These calculated values have been blurred a little, so none is exact.

Note that the approximate HSE06 top of the highest hop in which the guest moves for diffusion of the Al_Ge-V_Ge complex in rutile germanium dioxide (P42/mnm, No. 136, -5 charge state) (remark: The guest and the vacancy have formal charges of one sign, so they may repel, and be kept together only by the definition) is 1.41 eV.
Modelling substitutional Mg on the Hf site adjacent to substitutional Si on the Hf site in monoclinic hafnium oxide (remark: the host may rearrange around Mg_Hf–Si_Hf(+1); a lower state of Mg_Hf–Si_Hf(+1) may be missing; the host may rearrange around Mg_Hf–Si_Hf(0)) with approximate r2SCAN, one finds that the transition level above valence band (+1/0) is -0.14 eV.
The short answer is that the approximate HSE06 migration barrier (in all three dimensions) for diffusion of the S_O-V_O complex in bixbyite yttrium oxide (Ia-3, No. 206, neutral) (remark: At the highest saddle the closed shell isn't the lowest electronic state) is about 2.23 eV.
Going by approximate HSE06, the transition level above valence band (0/-1) for substitutional F on the O site adjacent to substitutional Ti on the Hf site in HZO (Pc, No. 7, ordered arrangement of the alloy atoms) should be about 4.7 eV.
The binding energy (positive if they attract) (between neutral defects) for substitutional Al on the Ga site adjacent to an interstitial Be atom in gallium nitride, according to approximate HSE06, is about -0.2 eV.
In the approximate HSE06 description of substitutional N on the O site adjacent to an interstitial H atom in zinc oxide, the binding energy (positive if they attract) (between neutral defects) is 2.8 eV.
Approximate r²SCAN with HSE06 band edges electron barrier for HfRh3 in contact with InP (001) (remark: this method failed its lab check): 0.76 eV.
Entry for substitutional C on the O site adjacent to substitutional Y on the Hf site in baddeleyite-type hafnium oxide: approximate PBE0 transition level above valence band (+3/+2) = 3.15 eV.
With the approximate HSE06 functional, the transition level above valence band (+2/+1) for substitutional P on the Si site adjacent to substitutional vanadium on the Si site in 4H-silicon carbide works out to 0.32 eV.
Our approximate r2SCAN estimate of the upper bound on the migration barrier (in all three dimensions) for diffusion of the As_N-V_N complex in orthorhombic disilicon dinitride oxide (Cmc21, No. 36, +1 charge state) (remark: The program warned of excitonic_instability at the lowest form or on the highest hop, so an electronic state may not be the lowest; At the highest saddle the closed shell isn't the lowest electronic state) is 6.80 eV.
Modelling a Σ5(310) iridium grain boundary with carbon occupying interstitial position 1 with approximate r2SCAN, one finds that the segregation energy per defect is about -1.74 eV.
The metastable transition level above valence band (+1/0) obtained with approximate HSE06 for substitutional Sr on the Hf site adjacent to substitutional W on the Hf site in HZO (Pc, No. 7, ordered arrangement of the alloy atoms) is 0.54 eV.
Entry for substitutional Mg on the Si site adjacent to substitutional Mg on the Si site in α-quartz silica (remark: Mg_Si–Mg_Si can rearrange into a lower defect): approximate HSE06 transition level below conduction band (-1/-2) = 3.4 eV.
For reference, the approximate HSE06 energy relative to the main interface site (in place of In, in the first atomic layer of InP) for Mg_Al or Mg_In at the In0.5Al0.5As/InP(001) interface (2D concentration of 1.43×10¹⁴ atoms per cm²) is about 0.00 eV.
The value we adopt for the approximate HSE06 metastable transition level below conduction band (+1/0) of As on Si's site next to P on Si's site in alpha-quartz SiO2 (P3221) (remark: the host may rearrange around As_Si–P_Si(0)) is about 4.64 eV.
Within the approximate HSE06 approximation, the metastable transition level below conduction band (+1/0) for substitutional Cl on the S site adjacent to an interstitial H atom in 2H-tungsten disulfide takes the value about 1.26 eV.
With exchange and correlation described by approximate r²SCAN+rVV10, the work of separation for Pnma YScO3(001) on Pbca ZnAs(010) is about 1.2 J/m².
In the case of an O interstitial adjacent to an O interstitial in IGZO (P2/m, No. 10, ordered arrangement of the alloy atoms), the metastable transition level below conduction band (+2/+1) from approximate HSE06 is 2.2 eV.
